# A fitted model's guesses for materials that may not exist (not first-principles results)

With ML-r2SCAN meta-GGA, we obtain for Cs5GeP3 [No. 62] a shear modulus of elasticity of 7.5 GPa.
With ML-r2SCAN+rVV10, we obtain for La3Ho12Ni2Sb5P2 [No. 6] a shear modulus of elasticity of 40.0 GPa.